CoFe$_{5}$(20-1) (space group P2/m) by an ML model of the study of adsorption in HSE06 (starting from r2SCAN+rVV10's structures) → E$_{ads}$ of CO (HSE06) -1.82 eV
LaSn$_{2}$(10-11) (space group P6/mmm) by an ML model of the study of adsorption in HSE06 (starting from r2SCAN's structures) → HSE06 adsorption energy of H 0.03 eV
Rh$_{3}$W(312) (space group Cm) by ML-DFT-r2SCAN → r²SCAN adsorption energy of OH -0.99 eV
O$_{6}$Si$_{2}$Zr(110) (space group P4$_{2}$/mnm) by ML-DFT-r2SCAN → r²SCAN adsorption energy of CO -0.67 eV
Ni$_{7}$W(111) (space group Fm-3m) by ML-RPBE → H adsorption energy (RPBE) -0.61 eV
ScZn$_{4}$Zr(110) (space group F-43m) by ML-RPBE → OH adsorption energy (RPBE) -1.77 eV
Rh2Pt3 (space group R-3m), (0001) surface by ML-BEEF-vdW, on RPBE's structures → adsorption energy ΔE_O calculated with the BEEF-vdW functional 1.60 eV
Hf$_{2}$NiPd$_{3}$(11-2) (space group Cm) by ML-RPBE → OH adsorption energy (RPBE) -1.49 eV
Ge$_{2}$NbNi$_{9}$(001) (space group P4/mmm) by an ML model of the study of adsorption in HSE06 (starting from r2SCAN+rVV10's structures) → HSE06 adsorption energy of S -2.59 eV
Ni5Be4P (space group P4/mmm), (221) surface by ML-RPBE → CO adsorption energy (RPBE) -1.34 eV
Bi$_{2}$Hf$_{2}$Ti(310) (space group Cmc2$_{1}$) by ML-RPBE → H adsorption energy (RPBE) -0.88 eV
Ni$_{7}$Pd$_{3}$(11-2) (space group C2/m) by ML-BEEF-vdW, on RPBE's structures → adsorption energy ΔE_O calculated with the BEEF-vdW functional 0.09 eV